At the ML-RPBE level, intermetallic Li2Pd3Al2(0001) (space group R3m) shows a RPBE E_ad(OH) of -1.3 eV.
According to ML-r2SCAN+rVV10, amorphous In0.47Ge0.23Sn0.17Si0.13O1.77 (remark: a learned potential made the glass) has a modulus of elasticity of 96 GPa.
According to ML-r2SCAN on a learned potential's paths, vacancy-mediated Zn self-diffusion in C7H14Cl2N4O2Zn (space group P-1) (ion charge: 2, path: the easiest) has an activation barrier for hopping of 1.1 eV.
According to ML-r2SCAN+D3, amorphous Se0.46Sb0.44Ge0.1 (remark: a learned potential made the glass) has a formation energy per atom (ΔE_f) of -0.1 eV per atom.
According to ML-r2SCAN+rVV10, amorphous Se0.62Ge0.22Nb0.16 (remark: a learned potential made the glass) has a gravimetric density of 4.5 g/cm³.
At the ML-DFT-r2SCAN level, thorium cobalt arsenide (Th4Co3As2) (space group R3) shows a shear modulus of 38 GPa.
According to ML-DFT-r2SCAN, the (312) surface of Li7Ba2NiN4 (space group Imm2) has a workfunction of 2.1 eV.
At the ML-r2SCAN+rVV10 with HSE06 band edges level, the trigonal SrMg2As2(0001)/monoclinic ZnV2O6(001) heterojunction, fit 2 shows an E_v(SrMg2As2) - E_v(ZnV2O6) of 2.8 eV.
At the ML-DFT-r2SCAN level, amorphous Co0.75B0.19Zr0.06 (remark: a learned potential made the glass; the modulus is about 15% above a fully relaxed glass's) shows a modulus of elasticity of 171 GPa.
At the ML-r2SCAN+rVV10 with HSE06 band edges level, the orthorhombic GeAsSe(001)/rhombohedral AlF3(01-12) heterojunction shows an E_v(GeAsSe) - E_v(AlF3) of 6.6 eV.
According to ML-r2SCAN+rVV10, SbAsSe3 (space group P21/c) has a bulk modulus B of 19 GPa.
According to ML-DFT-r2SCAN, a dilute Sn solute in W (space group Im-3m) has an enthalpy of solution from the pure element of 1.8 eV.
At the ML-DFT-r2SCAN level, Y2BiInS6 (space group Ibca) shows a formation enthalpy of -1.5 eV per atom.
At the ML-DFT-HSE06 level, N_O in La3CuSiO7 (space group P63) (remark: further charges may be stable) shows an acceptor ionization energy (0/-1) of 1.1 eV.
According to ML-r2SCAN with HSE06's shift, amorphous SnHfSiOx (Sn:Hf:Si = 45:40:15) (remark: a learned potential made the glass; this method failed a lab check) has an estimated Tauc gap of 3.7 eV.
At the ML-DFT-HSE06 level, H_i in CuC2N3 (space group Cmcm) (remark: further charges may be stable) shows an acceptor ionization energy (0/-1) of 2.0 eV.
According to ML-DFT-r2SCAN, lutetium rhodium germanide (LuRhGe) (space group Pnma) has an ω_p of 3.1 eV.
According to ML-DFT-r2SCAN, amorphous Sb50Se41Te9 (remark: a learned potential made the glass) has a static dielectric constant of 36.
According to ML-r2SCAN with HSE06 band edges, Y on Ba's site in Ba5Pt2O9 (space group P321) (remark: further charges may be stable) has an acceptor ionization energy (0/-1) of 2.4 eV.
At the ML-r2SCAN with HSE06 band edges level, S_i in V2O3(SO4)2 (space group C2) (in the growth that favours it most) (remark: further charges may be stable) shows a defect formation energy at mid-gap of 1.0 eV.
At the ML-BEEF-vdW, on RPBE's structures level, the (110) surface of yttrium platinum silicide (YPt5Si2) (space group Immm) shows a CO adsorption energy (BEEF-vdW) of -1.2 eV.
At the ML-r2SCAN+rVV10 level, ML phosphorene/Ir(111) shows an unrelaxed work of separation W_sep of 3.4 J/m2.
At the ML-r2SCAN with HSE06's shift level, amorphous Te0.73P0.14Ge0.13 (remark: a learned potential made the glass; this method failed a lab check) shows an estimated Tauc gap of 0.6 eV.
According to ML-r2SCAN+rVV10, fluorite-type NiSi2(111) with a tetragonal ZrO2(101) overlayer (remark: this method failed a lab check) has a work of separation W_sep of 1.4 J/m2.
According to ML-DFT-r2SCAN, gold indium hafnium fluoride (AuInHfF6) (space group P-42m) has a formation enthalpy of -3.0 eV per atom.
According to ML-r2SCAN+rVV10, the (010) surface of LiCdBS3 (space group Cc) (from the bulk band edges) has an ionization potential (IP) of 6.3 eV.
According to ML-DFT-r2SCAN, intermetallic La6CoRu2Au (space group R3) has a shear modulus of 13 GPa.
At the ML-r2SCAN+rVV10 with HSE06 band edges level, the rhombohedral Sr2NBr(10-11)/orthorhombic antiperovskite Ba3GeO(010) heterojunction shows an E_v(Sr2NBr) - E_v(Ba3GeO) of -1.9 eV.
At the ML-PBE0 level, Y5FeTiSi5O21 (space group P1) shows an estimated bandgap energy of 5.1 eV.
At the ML-DFT-HSE06 level, amorphous La0.66Al0.26Te0.08O1.54 (remark: a learned potential made the glass) shows an estimated E_g including tail states of 4.7 eV.
According to ML-DFT-r2SCAN, ordered BaSe0.75S0.25(110) (space group P-43m) has a surface energy σ of 0.4 J/m2.
At the ML-DFT-r2SCAN level, gallium molybdenum germanide (GaMo5Ge2) (space group P-4m2) shows a bulk modulus B of 233 GPa.